Calculated results with some random noise added

bulk 2H-moly disulfide, interstitial Ni (Ni_i) diffusion, net charge 0 by approximate r2SCAN => migration barrier (within the (0 0 1) plane) 0.95 eV
alpha-aluminum(III) oxide in No. 167, complex formed by an O vacancy and Mg at the Al position (V_O–Mg_Al) by approximate HSE06 => binding energy (positive if they attract) (between neutral defects) 4.56 eV